Properties predicted by machine learning for real and hypothetical materials (not calculations).

Q: What does ML-r²SCAN+rVV10 give for InBiTeSe<sub>2</sub> [Cm]?
A: The ω<sub>max</sub> is 198 cm^-1.

Q: What does ML-r2SCAN meta-GGA give for Sc<sub>3</sub>Al<sub>3</sub>TeO<sub>12</sub> [P2<sub>1</sub>/c]?
A: The ω<sub>max</sub> is 883 cm^-1.

Q: What does ML-r2SCAN meta-GGA give for Ca6Pd16Si7 [Fm-3m]?
A: The ω<sub>max</sub> is 356 cm^-1.

Task: estimate the ML-r2SCAN meta-GGA result for HoVO<sub>4</sub> [P2<sub>1</sub>/c].
Answer: ω<sub>max</sub> 981 cm^-1

Q: What does ML-r2SCAN meta-GGA give for LaAgOTe [P4bm]?
A: The ω<sub>max</sub> is 491 cm^-1.

Q: What does ML-r2SCAN meta-GGA give for Zr<sub>10</sub>Zn<sub>2</sub>Pd<sub>3</sub>Au<sub>3</sub> [P6<sub>3</sub>/mcm]?
A: The ω<sub>max</sub> is 221 cm^-1.

Q: What does ML-r2SCAN meta-GGA give for Na<sub>2</sub>MgSnSe<sub>4</sub> [P4/nbm]?
A: The ω<sub>max</sub> is 313 cm^-1.

Task: estimate the ML-r2SCAN meta-GGA result for TaAlO<sub>4</sub> [I4<sub>1</sub>/amd].
Answer: ω<sub>max</sub> 977 cm^-1